Machine-learning estimates for possibly hypothetical materials (not simulated directly).

C12H8S4 (P-1)
functional: ML-r²SCAN+rVV10
hole mass: 3.8 m_e

Ir3Te2Bi6 (R-3), (10-17) surface
functional: ML-RPBE
adsorption energy of C by RPBE: 3.19 eV

Ca0.5Pb0.5HfO3/CaZr0.25Ti0.75O3 on NaTaO3(001)
functional: an ML model of a dielectric-dependent hybrid + spin-orbit coupling
remark: this method failed a lab check
electron barrier from the first layer into the second: -1.45 eV

YMo (Cmcm), diffusion of interstitial molybdenum, path: the easiest
functional: ML-r²SCAN on a learned potential's paths
migration barrier: 0.52 eV

Li4Y3SbS8 (R-3m)
functional: ML-r2SCAN
electronic permittivity by r2SCAN: 6.31

Ca8Ti2FeCu17O30 (P3)
functional: ML-r2SCAN
predicted band gap: 0.31 eV

Ni4Te3Se (P1)
functional: ML-HSE06
predicted band gap: 0.00 eV

Sc3Mo gate electrode on a-HfSiO4
functional: ML-r2SCAN
remark: a learned potential made the glass
unrelaxed work of separation: 3.29 J/m²

cubic HoTl(110) on trigonal BaSb2O6(11-20)
functional: ML-r²SCAN+rVV10 with HSE06 band edges
remark: this method failed a lab check; 4f levels left out
electron barrier: 0.42 eV

P-Sb-Te glass (32 at.% Sb and 23 at.% Te, balance P)
functional: ML-r²SCAN+rVV10
remark: a learned potential made the glass
Young's modulus: 28.7 GPa

Ta2Se/1L GaSe contact
functional: ML-r²SCAN+rVV10
unrelaxed work of separation: 0.28 J/m²

Mn (I-43m), dilute Sb solute
functional: ML-r2SCAN
heat of solution from its element: -0.29 eV

PdSi/In2AsP(001) Schottky junction
functional: ML-r2SCAN
interface energy: 0.64 J/m²

F-43m ZnTe(100) on P4/mmm CuAu(110)
functional: ML-r²SCAN+rVV10
remark: this method failed a lab check
work of separation: 1.43 J/m²

Nb2RhPd2 (I4/mmm)
functional: ML-r2SCAN
plasma frequency: 5.43 eV

TaW5Al2 (Pmma)
functional: ML-r2SCAN
bulk modulus: 245 GPa

trigonal SiO2(10-10)/monoclinic La2Si2O7(011) interface
functional: ML-r²SCAN+rVV10 with HSE06 band edges
valence offset (film less substrate): -1.32 eV

monoclinic InGa3N4(010) [wurtzite (11-20)]/orthorhombic AlInN2(100) [wurtzite (11-20)] interface
functional: ML-r²SCAN+rVV10
remark: this method failed a lab check
work of separation: 4.09 J/m²

Li2BeS2 (P2/m)
functional: ML-GW (G₀W₀@r²SCAN)
predicted band gap: 5.47 eV

(110) YbLi3 surface (Pm-3m)
functional: ML-r2SCAN
work function: 2.97 eV

RbPrSe2 (R-3m)
functional: ML-r²SCAN and r²SCAN+rVV10
static dielectric constant: 11.9

Nb2InS (P6_3/mmc)
functional: ML-r2SCAN
shear modulus: 55 GPa

magnesium (Mg) (I4/mmm), Ca in dilute solid solution
functional: ML-r2SCAN
heat of solution from its element: 0.16 eV

Ge11H18CdO10 (R3c)
functional: ML-r²SCAN+rVV10
shear modulus: 8.7 GPa